# Output of a DFT surrogate for possibly hypothetical materials

| Crystal | Symmetry | Functional | Effective mass of electrons [mₑ] |
|---|---|---|---|
| C6H10N2S2 | P-1 | ML-r²SCAN+rVV10 | 3 |
| Tb$_5$Br$_2$N$_3$O$_{20}$ | Pmm2, No. 25 | ML-r²SCAN | 5 |
| C$_6$H$_{20}$N$_4$Si | P-1, No. 2 | ML-r²SCAN+rVV10 | 1.1 |
| Ca$_3$GeTe$_4$ | Pmn2$_1$, No. 31 | ML-r²SCAN+rVV10 | 0.4 |
| CoSiTeO$_6$ | P-31c, No. 163 | ML-r²SCAN+U | 0.5 |
| RhAg$_4$SbO$_6$ | P2$_1$2$_1$2, No. 18 | ML-r²SCAN | 0.5 |
| HgSnTl$_{12}$Ce$_3$La$_9$S$_{25}$ | C2, No. 5 | ML-r²SCAN+rVV10 | 2.3 |
| TlGeVBr$_6$ | P312, No. 149 | ML-r²SCAN+U+rVV10 | 4 |
| SrCoH3 | Pm-3m | ML-r²SCAN | 1.0 |
| MoO$_5$Se | P2$_1$/c, No. 14 | ML-r²SCAN+rVV10 | 3 |
| Y4Au2O9 | P-421m | ML-r²SCAN | 1.3 |
| In$_3$ScSe$_6$ | Pmm2, No. 25 | ML-r²SCAN+rVV10 | 0.22 |
| SrMgO$_2$ | Pna2$_1$, No. 33 | ML-r²SCAN | 0.4 |
| RhAgO$_2$ | I-42d, No. 122 | ML-r²SCAN | 0.6 |
| Y$_{12}$Si$_5$S$_{28}$ | P1, No. 1 | ML-r²SCAN | 2.1 |
| CsP2IO8 | C2/m | ML-r²SCAN | 1.2 |